Surrogate-model predictions

[estimated HSE06] B1 magnesium oxide, Cu–Ge complex (Cu_i–Ge_Mg) (remark: shallow levels aren't counted): (-/2-) thermodynamic transition level below the conduction band edge = 0.2 eV
[ML-HSE06] wurtzite gallium nitride, F–As complex (F_i–As_N) (remark: shallow levels aren't counted): (3+/2+) thermodynamic transition level below the conduction band edge = 2.94 eV
[ML-estimated HSE06] m-hafnium oxide, Nb–Nb complex (Nb_Hf–Nb_Hf) (remark: shallow levels aren't counted): (+/0) thermodynamic transition level below the conduction band edge = 1.96 eV
[ML-HSE06] hexagonal lanthanum oxide (P-3m1, No. 164), Zn–C complex (Zn_La–C_La) (remark: shallow levels aren't counted): (2-/4-) thermodynamic transition level below the conduction band edge = 1.16 eV
[ML-predicted HSE06] monoclinic zirconia (P21/c, No. 14), La–Be complex (La_Zr–Be_Zr) (remark: shallow levels aren't counted): (+/0) thermodynamic transition level below the conduction band edge = 4.52 eV
[ML-predicted HSE06] 2H-WS2 (P63/mmc), K on W's site next to interstitial W (remark: shallow levels aren't counted): (0/-) thermodynamic transition level below the conduction band edge = 0.99 eV
[ML-estimated HSE06] θ-alumina, P–C complex (P_O–C_Al) (remark: shallow levels aren't counted): (0/2-) thermodynamic transition level below the conduction band edge = 1.06 eV